compound	symmetry	theory	g(E_F) [per eV per atom]
Ni6Be7	R-3m	ML-r²SCAN	0.41
NbIn2Co3Cu6Pd15	Cmmm	ML-r²SCAN	0.39
Ga12Al3Sc8Te	I-4	ML-r²SCAN	0.46
La2CuSe	Cmcm	ML-r2SCAN+rVV10	0.67